Ca$_2$NiZrSe$_5$ (space group Cmc2$_1$) | ML-HSE06 | predicted band gap E$_g$: 0.85 eV
Ca$_2$Cu(AsO$_4$)$_2$ (space group C2/m) | ML-HSE06 | predicted band gap E$_g$: 4.21 eV
Cd4Nb2O9 (space group P21/m) | ML-HSE06 | predicted band gap E$_g$: 3.80 eV
MgBeC (space group P63/mmc) | ML-HSE06 | predicted band gap E$_g$: 1.40 eV
Zr(SiO3)2 (space group P21/c) | ML-DD-r²SCANH with spin-orbit coupling | predicted band gap E$_g$: 8.54 eV
In$_7$Cu$_7$GeAs$_7$O$_9$ (space group P$\bar{4}$) | ML-G0W0 with spin-orbit coupling | predicted band gap E$_g$: 0.25 eV
β-AgI$_3$O$_8$ | ML-DD-RSH-CAM with spin-orbit coupling | predicted band gap E$_g$: 5.00 eV
Cs$_2$Li$_6$BeC$_3$Cl$_6$ (space group Pnma) | ML-HSE06 | predicted band gap E$_g$: 4.42 eV
CaZn$_2$O$_3$ (space group P$\bar{6}$2m) | ML-HSE06 | predicted band gap E$_g$: 3.02 eV
Pb$_2$CoZr$_2$O$_7$ (space group P$\bar{4}$2$_1$m) | ML-HSE06 | predicted band gap E$_g$: 3.10 eV
tetragonal RbK2Ga2F7 (space group I4/mmm) | ML-HSE06 | predicted band gap E$_g$: 4.70 eV
Gd$_2$VCo$_2$AuO$_9$ (space group Cmcm) | ML-G0W0 with spin-orbit coupling | predicted band gap E$_g$: 2.00 eV
LiBa$_5$GdCa$_5$O$_{12}$ (space group P2$_1$/m) | ML-HSEsol | predicted band gap E$_g$: 3.91 eV
NiCoSnMo$_4$B$_7$N$_7$SeS$_7$I$_6$ (space group P3) | ML-HSE06 | predicted band gap E$_g$: 1.04 eV
InGa$_2$Te$_4$ (space group I$\bar{4}$) | ML-HSE06 | predicted band gap E$_g$: 0.00 eV
Cs$_{20}$BiSb$_3$S$_{16}$F$_8$ (space group Amm2) | ML-HSEsol | predicted band gap E$_g$: 2.29 eV
Lu$_3$GaO$_6$ (space group Cmc2$_1$) | ML-HSE06 | predicted band gap E$_g$: 5.16 eV
RbInSiS4 (space group P21) | ML-HSE06 | predicted band gap E$_g$: 3.77 eV
Mg$_7$P$_2$N$_8$ (space group P$\bar{1}$) | ML-HSE06 | predicted band gap E$_g$: 3.91 eV
Sb$_2$SiSe$_4$ (space group P4$_2$/m) | ML-QSGW | predicted band gap E$_g$: 2.30 eV
TlSr2RuO6 (space group P21/c) | ML-HSE06 | predicted band gap E$_g$: 2.00 eV
BiAs$_2$S$_4$ (space group P1) | an ML model of an optimally tuned hybrid with spin-orbit coupling | predicted band gap E$_g$: 1.63 eV
Ga$_2$AlCrSe$_6$ (space group C2/c) | ML-HSE06 | predicted band gap E$_g$: 1.38 eV
As$_2$Te$_2$Ge (space group R$\bar{3}$m) | ML-DD-RSH-CAM with spin-orbit coupling | predicted band gap E$_g$: 0.20 eV
Ba$_3$Y$_6$Si$_{10}$P$_2$O$_{37}$ (space group P4/nmm) | ML-HSE06 | predicted band gap E$_g$: 6.31 eV
Sc$_3$Zn$_6$Ag$_3$Te$_4$S$_{22}$ (space group Cmcm) | ML-HSE06 | predicted band gap E$_g$: 1.44 eV
Ba$_2$AlS$_4$ (space group P$\bar{1}$) | ML-HSE06 | predicted band gap E$_g$: 2.94 eV
PbLaF5 (space group C2/c) | ML-HSE06 | predicted band gap E$_g$: 6.60 eV
La$_5$Se$_2$AsS$_4$ (space group P2$_1$/m) | ML-HSE06+D3 | predicted band gap E$_g$: 0.82 eV
Sr$_4$U$_2$PPb$_2$S$_{15}$ (space group P4/mbm) | ML-HSE06 | predicted band gap E$_g$: 2.12 eV
V4GaSiN2 (space group P-6m2) | ML-HSE06 | predicted band gap E$_g$: 0.00 eV
C$_6$H$_4$ClN$_3$O$_4$ (space group P2$_1$) | ML-HSE06 | predicted band gap E$_g$: 3.25 eV